According to ML-r²SCAN+rVV10, Pm-3m LaPd3(110) on P4/nmm AgLaOS(001) (remark: this method failed a lab check) has a work of separation W_sep of 2.3 J m⁻².
According to ML-r²SCAN with HSE06's shift, HfO2–BaO–ZrO2–Y2O3 glass (44.4 mol% HfO2, 27.5 mol% BaO, 22.2 mol% ZrO2, 5.8 mol% Y2O3) (remark: a learned potential made the glass; this method failed a lab check) has an estimated Tauc gap of 5.4 eV.
At the ML-r²SCAN+rVV10 level, Co50H50 glass (ρ = 1.476 g/cm³) (remark: a learned potential made the glass) shows an energy of formation from the elements of 0.2 eV per atom.
At the ML-r²SCAN+rVV10 level, Cs3RbOs2Cl12 [Fm-3m] shows a valence-band hole effective mass of 8 mₑ.